BaSrSnO₄ (space group Cmcm, orthorhombic), Sr(Ba), in the growth that favours it most / ML-r2SCAN with HSE06 band edges (remark: further charges may be stable) / formation energy with Fermi level in mid gap 0.03 eV